Estimated by a model fitted to DFT

[ML-predicted r2SCAN+rVV10] R-3m Bi(0001) on R-3m B6P(0001) (remark: this method failed a lab check: work of separation): work of separation = 1.51 J/m²
[ML-predicted r2SCAN+rVV10] P6₃/mmc Pt₂B (10-10)/Pm-3m TiRu (110) interface: work of separation = 4.84 J/m²
[ML-predicted r2SCAN+rVV10] P63/mmc Hf(10-11) on Pnma SrCaSn(001) (remark: this method failed a lab check: work of separation): work of separation = 1.67 J/m²
[ML-predicted r2SCAN+rVV10] P-3m1 Ti₂O (01-11)/I4₁/amd CaCrO₄ (110) interface (remark: this method failed a lab check: work of separation): work of separation = 2.43 J/m²
[ML-predicted r2SCAN+rVV10] Pnma Nb2C(100) on R-3m NaN3(11-20) (remark: this method failed a lab check: work of separation): work of separation = 1.14 J/m²
[ML-predicted r2SCAN+rVV10] P63mc MoN(10-11) on P-6m2 WC(10-11): work of separation = 6.11 J/m²
[ML-predicted r2SCAN+rVV10] P4mm PbTiO₃ (100)/Fm-3m Rb₂S (110) interface: work of separation = 0.97 J/m²
[ML-predicted r2SCAN+rVV10] Imma MgB₇ (010)/Pnma LaScO₃ (100) interface: work of separation = 1.99 J/m²
[ML-predicted r2SCAN+rVV10] YSi (111) (CrB type)/Zn (0001) interface (remark: this method has passed no lab check, and failed one on pairs that react): work of separation = 1.59 J/m²
[ML-predicted r2SCAN+rVV10] Pnma SrZrO₃ (010)/Pm-3m RbGeI₃ (100) interface: work of separation = 0.7 J/m²
[ML-predicted r2SCAN+rVV10] C2/m TaTe₂ (20-1)/P-3m1 NiTe₂ (0001) interface: work of separation = 0.45 J/m²
[ML-predicted r2SCAN+rVV10] R-3m RbHoS₂ (11-20)/R-3m RbYS₂ (11-20) interface: work of separation = 0.56 J/m²
[ML-predicted r2SCAN+rVV10] P-3m1 SiTe₂ (0001)/P-6m2 WC (11-20) interface: work of separation = 1.79 J/m²
[ML-predicted r2SCAN+rVV10] Cmcm La₃TaO₇ (110)/R-3m RbLaS₂ (10-14) interface: work of separation = 0.69 J/m²
[ML-predicted r2SCAN+rVV10] P31c Si₃N₄ (10-10)/P2₁/m ZrSe₃ (101) interface: work of separation = 0.94 J/m²
[ML-predicted r2SCAN+rVV10] Pm-3m BaNbO3(110) on Fm-3m LiI(110) (remark: this method failed a lab check: work of separation): work of separation = 1.32 J/m²
[ML-predicted r2SCAN+rVV10] P4₂/mnm TaO₂ (101)/Pnnm OsP₂ (010) interface (remark: this method failed a lab check: work of separation): work of separation = 2.51 J/m²
[ML-predicted r2SCAN+rVV10] CaSnO₃ (001) (orthorhombic perovskite type)/Ni (001) interface (remark: this method failed a lab check: a work of adhesion's change between two substrates): work of separation = 2.19 J/m²
[ML-predicted r2SCAN+rVV10] Fm-3m Ca (110)/Cmcm Sr₃Sn₂O₇ (100) interface (remark: this method failed a lab check: work of separation): work of separation = 1.06 J/m²
[ML-predicted r2SCAN+rVV10] Fm-3m K₂O (111)/Pnma MoO₃ (100) interface: work of separation = 0.83 J/m²
[ML-predicted r2SCAN+rVV10] Pnma SrRuO₃ (010)/Pnma SrNbO₃ (101) interface: work of separation = 4.11 J/m²
[ML-predicted r2SCAN+rVV10] P6/mmm YB₂ (10-11)/F-43m LiAlGe (110) interface (remark: this method failed a lab check: work of separation): work of separation = 1.82 J/m²
[ML-predicted r2SCAN+rVV10] Fm-3m Th (100)/C2/m MgV₂O₆ (001) interface (remark: this method failed a lab check: work of separation): work of separation = 3 J/m²
[ML-predicted r2SCAN+rVV10] Im-3m W (110)/I4₁/a SrZnF₄ (112) interface (remark: this method failed a lab check: work of separation): work of separation = 1.14 J/m²
[ML-predicted r2SCAN+rVV10] Im-3m Ta(111) on P63/mmc Ti2AlN(0001): work of separation = 4.31 J/m²
[ML-predicted r2SCAN+rVV10] P4/mmm CoPt (100)/Ibam Na₃AgO₂ (001) interface (remark: this method failed a lab check: work of separation): work of separation = 1.41 J/m²
[ML-predicted r2SCAN+rVV10] Pm-3m SrHg (100)/Cmcm YSi (111) interface: work of separation = 1.47 J/m²
[ML-predicted r2SCAN+rVV10] P-3m1 Ag₂F (01-11)/P6/mmm MgB₂ (10-11) interface: work of separation = 2.26 J/m²
[ML-predicted r2SCAN+rVV10] CaTiO₃ (100) (orthorhombic perovskite type)/AgMg (110) interface (remark: this method failed a lab check: a work of adhesion's change between two substrates): work of separation = 1.05 J/m²
[ML-predicted r2SCAN+rVV10] Fm-3m YSb(100) on Fm-3m Au(100): work of separation = 1.74 J/m²
[ML-predicted r2SCAN+rVV10] Fm-3m La (111)/Fm-3m YH₂ (111) interface: work of separation = 1.81 J/m²
[ML-predicted r2SCAN+rVV10] P6₃/mmc Pt₂B (10-10)/I-42d CuInSe₂ (103) interface (remark: this method failed a lab check: work of separation): work of separation = 1.62 J/m²